BiInMg2Se4S (P21/c) | ML-DFT (r2SCAN) | CBM effective mass 0.40 m_e
amorphous Ta46Hf27Zr27 oxide | ML-r2SCAN+rVV10 (remark: a learned potential made the glass) | density 7.66 g/cm³
Ge–Sb–Te–Se glass (29 at.% Ge, 5 at.% Sb, 52 at.% Te and 14 at.% Se) | ML-r2SCAN+rVV10 (remark: a learned potential made the glass) | Young's modulus 20.9 GPa
Y2Ga2NiAs2PdRh (010) (C2/m) | ML-DFT (r2SCAN) | γ_surf 1.28 J/m²
Ga2CaSe4 (010) (Cccm), from the bulk band edges | ML-r2SCAN+rVV10 | valence band maximum below the vacuum level 4.77 eV
MgF2·H2O (Pnma) | ML-hybrid DFT (HSE06) | high-frequency relative permittivity 1.99
KLiI2 (R-3m) | ML-hybrid DFT (HSE06) | estimated VBM–CBM gap 5.06 eV
Fe4CoNi7 (P-1), (11-1) surface | ML-DFT (r2SCAN) | γ_surf 2.38 J/m²
amorphous SiO2/HfO2 stack with an oxide layer whose cations are 50% barium and 50% lanthanum | ML-DFT (r2SCAN) (remark: a learned potential made the glass; this method failed a lab check; the HfO2 is largely crystalline) | threshold voltage shift ΔVth -1.063 V
InAlP2 (110)–PdSn4 interface | ML-DFT (r2SCAN) | specific interface energy γi 0.64 J/m²
F-terminated diamond (110)–LaTe interface | ML-r2SCAN with HSE06 band edges (remark: this method failed a lab check) | n-type barrier height 0.53 eV
Rb3SbO3 (P213) | ML-hybrid DFT (HSE06) | estimated VBM–CBM gap 4.35 eV
SrIn2Se4 (Fddd), As on Se's site | ML-r2SCAN+rVV10 with HSE06 band edges (remark: further charges may be stable) | acceptor ionization energy (0/-) 1.10 eV
Zn3Y2LaTe6 (P21/c) | ML-hybrid DFT (HSE06) | estimated VBM–CBM gap 0.00 eV
SbAsTe (100) (C2/m) | an ML model of the study of adsorption in HSE06+D4 (starting from r2SCAN's structures) | ΔE_ads(OH) at the HSE06-D4 level 0.85 eV
TaZrOx glass (Ta:Zr = 87:13) | ML-DFT (r2SCAN) (remark: a learned potential made the glass) | estimated band gap Eg including band-tail states 3.54 eV